Estimated by a model fitted to DFT

Formula  Functional  Remark  W_sep [J m-2]
cubic LaPt2(110)/B2 PrMg(110)  estimated r2SCAN+rVV10  -  2.66
fcc Pt(110)/Heusler Co2MnGe(100)  estimated r2SCAN+rVV10  -  4.9
interface between Hf(0001) and Ti-terminated Ti5Si3(10−11)  estimated r2SCAN+rVV10  this method has passed no lab check, and failed one on pairs that react  3.73
cubic Yb(111)/cubic AlP(111)A  estimated r2SCAN+rVV10  this method failed a lab check: work of separation  1.78
Pm-3m YbHg(100) on Im-3m Nb(100)  estimated r2SCAN+rVV10  -  2.66
tetragonal TiGa3(001)/rutile IrO2(100)  estimated r2SCAN+rVV10  -  4.6
P-6m2 ZrTe(10-10) on Fm-3m PtSn2(111)  estimated r2SCAN+rVV10  -  0.6
cubic GaAs(110)/orthorhombic FeSe2(101)  estimated r2SCAN+rVV10  -  0.8
interface between Ni(111) and YPO4(100)  estimated r2SCAN+rVV10  this method failed a lab check: a work of adhesion's change between two substrates  0.9
cubic YbHg(110)/cubic LuNiSb(110)  estimated r2SCAN+rVV10  this method failed a lab check: work of separation  2.04
interface between Ir(001) and TiO2-terminated SrTiO3(001)  estimated r2SCAN+rVV10  this method failed a lab check: a work of adhesion's change between two substrates  1.92
tetragonal MnGa(001)/rhombohedral CdCl2(0001)  estimated r2SCAN+rVV10  this method failed a lab check: work of separation  0.49
Fm-3m Co(100) on I4/mcm V5Si3(110)  estimated r2SCAN+rVV10  -  4.85
cubic HfW2(100)/cubic Cu3NbS4(110)  estimated r2SCAN+rVV10  this method failed a lab check: work of separation  2.68
trigonal Sb2Te(0001)/B2 TiTc(100)  estimated r2SCAN+rVV10  -  3.03
rhombohedral RbDyO2(0001)/trigonal PtS2(0001)  estimated r2SCAN+rVV10  -  0.45